Surrogate-model predictions

ML-r2SCAN+rVV10 run on a-Si₀.₉Al₀.₁O₁.₀₃₇N₀.₆₀₉ (remark: a learned potential made the glass) finished: average bond length = 1.687 Å
ML-r²SCAN run on Fe₇₄Zn₇B₁₉ metallic glass (remark: a learned potential made the glass) finished: average bond length = 2.487 Å
ML-r2SCAN+rVV10 run on a-C₉₆N₄ (ρ = 3.254 g/cm³) (remark: a learned potential made the glass) finished: average bond length = 1.520 Å
ML-r2SCAN+rVV10 run on amorphous Si88Co12 oxynitride with 6% N (remark: a learned potential made the glass) finished: average bond length = 1.668 Å